Surrogate-model predictions

When the NiAs-type RhTe(10-10)/cubic BaSnO3(110) interface is calculated with surrogate r2SCAN+rVV10 (remark: this method failed a lab check: work of separation), the work of separation W_sep is 0.76 J m-2. We ran surrogate r2SCAN+rVV10 on P6/mmm LaCu2(0001) on P63/mmc Co(10-11) and found that its work of separation W_sep is 3.12 J m-2. We ran surrogate r2SCAN+rVV10 on the orthorhombic PtGe2(010)/fcc Cu(111) interface and found that its work of separation W_sep is 2.38 J m-2. When the hexagonal TaS2(0001)/tetragonal InGaP2(112) [zincblende (110)] interface is calculated with surrogate r2SCAN+rVV10 (remark: this method failed a lab check: work of separation), the work of separation W_sep is 0.44 J m-2.